# Values estimated by a neural network for known or invented materials

orthorhombic La$_2$SbO$_5$ (Pnma); ML-r2SCAN+rVV10; effective mass of holes: 3.4 m_0
Ba2LaHfS6 (R-3); ML-r2SCAN; plasma energy ħω_p: 1.59 eV
tetragonal ScIn$_3$Al (I4mm); ML-r2SCAN; E$_f$: -0.22 eV atom⁻¹
hexagonal HfV$_2$Ag$_3$Pd$_6$ (P6$_3$/mmc); ML-r2SCAN; estimated E$_{gap}$: 0.00 eV
tetragonal Fr$_3$RbF$_4$ (P-4m2); ML-r2SCAN; average electron effective mass: 0.40 m_0
trigonal LaTiNbO$_6$ (P312), $\mathrm{In_{Ti}}$ defect, in the growth that favours it most; ML-r2SCAN with HSE06 band edges (remark: further charges may be stable); defect formation energy E^f for a mid-gap Fermi level: 0.46 eV
amorphous Co$_{0.46}$Ni$_{0.28}$Y$_{0.26}$; ML-r2SCAN (remark: a learned potential made the glass; the modulus is about 15% above a fully relaxed glass's); E-modulus: 85 GPa
tetragonal HfO$_2$(101) with a cubic Pd(111) overlayer; ML-r2SCAN+rVV10 (remark: this method failed a lab check); work of separation per unit area: 1.36 J m⁻²
monoclinic Ca$_2$WO$_5$ (C2/c); ML-r2SCAN; low-frequency dielectric constant: 27.1
Mo$_2$N/Si(110) contact, with segregated P; ML-r2SCAN; interfacial energy per unit area (γ$_{int}$): 0.75 J m⁻²
monoclinic GdScO$_2$ (P2$_1$/m); ML-r2SCAN; resistivity ρ at 300 K: 60 μΩ cm
SiC(110) (F-43m) covered by cubic AuZn(110); ML-r2SCAN+rVV10 with HSE06 band edges (remark: this method failed a lab check); n-type barrier height: 0.65 eV